Neither calculated nor measured, every value below is a machine-learned model's estimate of what the named method would find. Some random noise has been added.

The entry for interstitial Pt at the interface of Si(110) with an overlayer of ZrSi2 (remark: an idealized interface) records the estimated r2SCAN segregation energy (final minus initial energy as the dopant leaves the semiconductor interior for the best interface site) as -2.5 eV.
The estimated r2SCAN data give the interfacial segregation energy (energy at the preferred interface site, taking the semiconductor interior as zero) for one Pd atom in an interstitial position located at the Ge(111)/Tl (hcp) boundary (remark: an idealized interface) as -1.6 eV.
Our estimated HSE06 estimate of the pairwise binding energy for a single Ta atom replacing Ge and Al substituting for Ge on neighbouring sites in SiGe (F-43m) (remark: all defects neutral) is 1.1 eV.
The table lists the estimated r2SCAN+rVV10 relaxed separation work for IrO2(100) (rutile structure) covered first with a sheet density of 1.2e15 B atoms per cm² and then with Ag(001) (remark: this method has passed no lab check, and failed one on pairs that react) as 2.0 J/m².
With exchange and correlation described by estimated r2SCAN, the relaxed separation work for Bi(0001) bonded to Ta2Si(101) (CuAl2 structure) with an amount of F equivalent to 1.29 ML in between (remark: not checked against measurements) is 0.0 J/m2.
If estimated HSE06 is used for one Co atom in an interstitial position adjacent to the Al interstitial in wurtzite AlN (remark: all defects neutral), the resulting pair binding energy is about 0.9 eV.
Entry for a substitutional P atom at the WC/Si(111) interface (remark: an idealized interface): estimated r2SCAN segregation energy = -1.2 eV.
Question: For In occupying one Te site immediately neighbouring the Nb-on-Te substitution in monolayer MoTe2, what is the pair dissociation energy (energy needed to split the neutral pair into isolated neutral defects) in estimated HSE06? Answer: about 0.81 eV.
Applied to the TiN(001)-on-rutile-type TiO2(100) interface carrying 9.9e14 Mn atoms per square centimetre (remark: not checked against measurements), estimated r2SCAN gives the work of adhesion (energy per area to part the interface into relaxed surfaces, leaving the impurity where the energy is lower) as 1.69 J/m2.
Checked the estimated HSE06 pair binding energy for the 1NN complex of interstitial H with the Sc_Cd substitutional defect in zinc-blende CdTe (remark: all defects neutral) and got 1.49 eV.
What does estimated r2SCAN+rVV10 give for the interfacial work of separation of W-ended tungsten carbide-type WC(0001) coated with RuAl(110), with a sheet density of 4.8e14 C atoms per cm² at the boundary (remark: this method has passed no lab check, and failed one on pairs that react)? about 4.80 J/m².
If estimated HSE06 is used for a substitutional Cd atom adjacent to Ti at an interstitial site in silicon, the resulting association energy (energy released on pairing, with all species neutral) is about 2.2 eV.
The predicted relaxed separation work (lower of the values for leaving the impurity on the film or on the substrate) for a layer of AgMg(110) on a substrate of baddeleyite-type ZrO2(111) with a sheet density of 1.1e15 Cl atoms per cm² sandwiched between them (remark: not checked against measurements), using estimated r2SCAN, is 0.1 J/m².
Entry for Au occupying one Si site and interstitial F in adjacent positions in the Si (Fd-3m) lattice: estimated HSE06 neutral complex binding energy = 1.0 eV.
In this work, the defect-pair binding energy (all species neutral, positive for attraction) for one P atom in place of a host S atom adjacent to substitutional Co on the Zn site in ZnS (F-43m) at the estimated HSE06 level is about 3.5 eV.
The estimated HSE06 data give the interstitial detachment energy (cost of moving the added interstitial far from the cluster, all species neutral) for the complex formed when the W interstitial joins the dopant-decorated vacancy Se3V in Ge as 1.9 eV.
As for a single Au interstitial next to the Ni interstitial in rutile GeO2 (remark: all defects neutral), the binding energy with estimated HSE06 comes out at 1.9 eV.
For a system consisting of vanadium at a site normally held by Ge next to one Pd atom in an interstitial position in SiGe, the estimated HSE06 association energy (energy released on pairing, with all species neutral) is 1.2 eV.
